Rough figures, taken from calculations and perturbed at random

Compound & Space group & Case & Functional & Result \\
\hline
diamond-cubic silicon & - & migration of the Ti interstitial, q=+1, unpaired electrons: 3 & approximate r2SCAN meta-GGA & three-dimensional migration energy 2.45 eV \\
Ga2O3 & C2/m & Cu migration by the interstitial mechanism, β-phase, charge +1 & approximate r2SCAN meta-GGA & migration barrier along [0 1 0] 0.09 eV \\